# Machine-learning estimates for possibly hypothetical materials (not calculations)

| formula | theory | remark | work of separation [J/m²] |
|---|---|---|---|
| cubic KZnF3(110)/cubic Si(110) junction | ML-r²SCAN+rVV10 | this method failed a lab check | 1.49 |
| orthorhombic Ir2Si(001)/orthorhombic CaBr2(010) junction | ML-r²SCAN+rVV10 | this method failed a lab check | 0.58 |
| P42/mnm TiO2(110) on P63/mmc SrIn2P2(0001) | ML-r²SCAN+rVV10 | this method failed a lab check | 1.06 |
| tetragonal ZnSnP2(100)/Ag2CdSiTe4(101) [I-42m] junction | ML-r²SCAN+rVV10 | this method failed a lab check | 0.78 |
| I-42d ZnGeAs2(110) on F-43m ZnSe(110) | ML-r²SCAN+rVV10 | this method failed a lab check | 1.35 |
| t-ZrO2(001)/cubic ZrO2(111) junction | ML-r²SCAN+rVV10 | this method failed a lab check | 2.86 |
| P-3m1 CaMg2As2(0001) on P4/nmm LaOF(001) | ML-r²SCAN+rVV10 | this method failed a lab check | 1.09 |
| hexagonal TaSi2(0001)/defect chalcopyrite ZnAl2Se4(100) junction | ML-r²SCAN+rVV10 | this method failed a lab check | 0.87 |
| Pnma GdScO3(001) on F-43m BAs(110) | ML-r²SCAN+rVV10 | this method failed a lab check | 2.28 |
| P63/mmc Sm(0001) on Fm-3m MgO(100) | ML-r²SCAN+rVV10 | this method failed a lab check | 0.85 |
| tetragonal PbTiO3(100)/hexagonal MoTe2(0001) junction | ML-r²SCAN+rVV10 | this method failed a lab check | 0.49 |
| cubic SrTl(110)/tetragonal Rb2CaH4(001) junction | ML-r²SCAN+rVV10 | this method failed a lab check | 0.36 |
| cubic Y2O3(110)/cubic CaF2(110) junction, coincidence cell 2 | ML-r²SCAN+rVV10 | this method failed a lab check | 1.98 |
| cubic AlSb(110)/cubic CdSe(110) junction | ML-r²SCAN+rVV10 | this method failed a lab check | 1.27 |
| cubic YNiBi(100)/hexagonal BeO(10-10) junction | ML-r²SCAN+rVV10 | this method failed a lab check | 0.85 |
| cubic Co2MnSi(110)/body-centered cubic Ra(110) junction | ML-r²SCAN+rVV10 | this method failed a lab check | 1.64 |
| cubic KCl(110)/hexagonal Sm(0001) junction, coincidence cell 2 | ML-r²SCAN+rVV10 | this method failed a lab check | 0.65 |
| trigonal ZrTe2(0001)/rhombohedral RbErS2(0001) junction | ML-r²SCAN+rVV10 | this method failed a lab check | 0.34 |
| orthorhombic KAs(001)/rhombohedral RbLaSe2(10-14) junction | ML-r²SCAN+rVV10 | this method failed a lab check | 0.35 |
| body-centered cubic V(100)/hexagonal BaAgP(0001) junction | ML-r²SCAN+rVV10 | this method failed a lab check | 1.14 |
| cubic LaPb3(110)/orthorhombic RuGa2(010) junction, coincidence cell 2 | ML-r²SCAN+rVV10 | this method failed a lab check | 1.97 |
| α-Al(111)/hexagonal MoP(10-10) junction | ML-r²SCAN+rVV10 | this method failed a lab check | 2.23 |
| P63mc CdS(11-20) on Fd-3m Si(111), fit 3 | ML-r²SCAN+rVV10 | this method failed a lab check | 1.58 |
| Pn-3m SiC2N4(111) on I41/amd CaCrO4(110) | ML-r²SCAN+rVV10 | this method failed a lab check | 0.97 |